ML estimates for possibly hypothetical materials.

At the ML-r2SCAN with HSE06 band edges level, a substitutional N impurity at the Te site in Cu2MgSiTeSe3 (space group Cm) (remark: further charges may be stable) shows a charge-state transition level (0/-) referenced to the VBM of 0.1 eV.
According to ML-DD-RSH-CAM, Hg on the Te site in CaHgTe2 (space group Cm) (remark: further charges may be stable) has a charge-state transition level (0/-) referenced to the VBM of 1.6 eV.